- FeCa(SnN2)2: ML-estimated energy gap ~ 1.3 electron volts
- Cs6K2Na3Gd3I20: ML-estimated energy gap ~ 3.5 electron volts